Calculated results with some random noise added

approximate HSE06 gives the As_Si–Cl_C pair in 4H-SiC (space group P6_3mc) an E_bind (neutral pair from neutral constituents, > 0 is attractive) of 2.35 eV.
approximate HSE06 gives the Al_Ga–Si_Ga pair in InGaZnO4 (space group P2/m) (ordered alloy) an E_bind (neutral pair from neutral constituents, > 0 is attractive) of -0.47 eV.
approximate HSE06 gives the Ge_Si–Fe_i pair in diamond cubic Si (space group Fd-3m) an E_bind ((Ge_Si–Fe_i) (q = +1) formed from Ge_Si (q = 0) + Fe_i (q = +1), > 0 is attractive) of 0.01 eV.
approximate HSE06 gives Al on Hf's site next to a vacancy of O in HfZrO4 (space group Pc) (an ordered alloy) an E_bind ((Al_Hf–V_O) (q = +1) formed from Al_Hf (q = -1) + V_O (q = +2), > 0 is attractive) of 1.27 eV.
approximate HSE06 gives the N_O–V_O pair in m-HfO2 (remark: the host may rearrange around N_O–v_O(+7); N_O–v_O(+7) may not be converged; N_O(+5) may not be converged) an E_bind ((N_O–V_O) (q = +7) formed from N_O (q = +5) + V_O (q = +2), > 0 is attractive) of -1.28 eV.
approximate HSE06 predicts that the Zn_Ga–V_Ga pair in hexagonal GaN (remark: Zn_Ga–v_Ga(-4) may not be converged; Zn_Ga–v_Ga can rearrange into a lower defect) has an E_bind ((Zn_Ga–V_Ga) (q = -4) formed from Zn_Ga (q = -1) + V_Ga (q = -3), > 0 is attractive) of -1.36 eV.
approximate HSE06 gives the V_B–H_i pair in hexagonal BN (remark: v_B can rearrange into a lower defect) an E_bind (Fermi energy at the valence band edge, > 0 is attractive) of 1.94 eV.
approximate HSE06 predicts that N on O's site next to a vacancy of Al in θ-Al2O3 (space group C2/m) (remark: N_O–v_Al(+2) can rearrange into a lower defect; N_O–v_Al can rearrange into a lower defect; the host may rearrange around v_Al(+1)) has an E_bind ((N_O–V_Al) (q = +2) formed from N_O (q = +1) + V_Al (q = +1), > 0 is attractive) of 5.83 eV.
approximate HSE06 predicts that Cl on O's site next to Ta on Zr's site in monoclinic ZrO2 (space group P21/c) has an E_bind (neutral pair from neutral constituents, > 0 is attractive) of 0.56 eV.
approximate HSE06 predicts that the F_O–Mg_Al pair in rhombohedral LaAlO3 has an E_bind ((F_O–Mg_Al) (q = 0) formed from F_O (q = +1) + Mg_Al (q = -1), > 0 is attractive) of 0.28 eV.
approximate HSE06 predicts that Mg on Ga's site next to Si on As's site in zinc-blende GaAs (space group F-43m) has an E_bind ((Mg_Ga–Si_As) (q = 0) formed from Mg_Ga (q = -1) + Si_As (q = -1) + 2 h⁺, > 0 is attractive) of 0.04 eV.
approximate HSE06 gives the Hf_La–V_O pair in hexagonal La2O3 an E_bind (Fermi energy at the conduction band edge, > 0 is attractive) of 0.69 eV.
approximate HSE06 gives the Al_Sn–F_O pair in cassiterite (SnO2) an E_bind (Fermi energy at the valence band edge, > 0 is attractive) of 0.14 eV.
approximate HSE06 predicts that the Mg_Sc–Si_Sc pair in bixbyite Sc2O3 has an E_bind (Fermi energy at mid-gap, > 0 is attractive) of -0.42 eV.
approximate HSE06 predicts that Zr on Si's site next to interstitial O in α-quartz SiO2 (space group P3221) has an E_bind (neutral pair from neutral constituents, > 0 is attractive) of 0.39 eV.
approximate HSE06 predicts that the Be_Al–H_i pair in zinc blende AlAs (space group F-43m) has an E_bind (neutral pair from neutral constituents, > 0 is attractive) of 3.01 eV.
approximate HSE06 gives the Mg_Ga–N_O pair in monoclinic Ga2O3 an E_bind (neutral pair from neutral constituents, > 0 is attractive) of 1.31 eV.
approximate HSE06 gives the V_Se–V_Zn pair in zinc blende ZnSe (space group F-43m) an E_bind ((V_Se–V_Zn) (q = 0) formed from V_Se (q = +2) + V_Zn (q = -2), > 0 is attractive) of 1.78 eV.
approximate HSE06 gives the Al_Y–Hf_Y pair in cubic Y2O3 (space group Ia-3) an E_bind ((Al_Y–Hf_Y) (q = +1) formed from Al_Y (q = 0) + Hf_Y (q = +1), > 0 is attractive) of 0.05 eV.
approximate HSE06 gives the P_In–Si_In pair in zinc blende InP (space group F-43m) an E_bind ((P_In–Si_In) (q = +1) formed from P_In (q = 0) + Si_In (q = +1), > 0 is attractive) of 0.63 eV.
approximate HSE06 predicts that the B_Al–V_N pair in wurtzite AlN (space group P6_3mc) (remark: B_Al–v_N(-3) can rearrange into a lower defect; B_Al–v_N can rearrange into a lower defect) has an E_bind ((B_Al–V_N) (q = -3) formed from B_Al (q = 0) + V_N (q = -2) + e⁻, > 0 is attractive) of 0.83 eV.
approximate HSE06 predicts that Al on Ti's site next to Mg on Ti's site in tetragonal SrTiO3 (space group I4/mcm) (remark: sensitive to the host's soft mode; the perfect host can distort, which the reference lacks; the host may rearrange around Al_Ti–Mg_Ti(0); the host may rearrange around Mg_Ti(0)) has an E_bind ((Al_Ti–Mg_Ti) (q = 0) formed from Al_Ti (q = 0) + Mg_Ti (q = 0), > 0 is attractive) of -0.08 eV.
approximate HSE06 predicts that S on O's site next to a vacancy of Zn in wurtzite ZnO (space group P63mc) (remark: S_O–v_Zn can rearrange into a lower defect) has an E_bind (Fermi energy at mid-gap, > 0 is attractive) of 2.09 eV.
approximate HSE06 gives the N_Te–H_i pair in zinc blende ZnTe an E_bind (Fermi energy at mid-gap, > 0 is attractive) of 2.43 eV.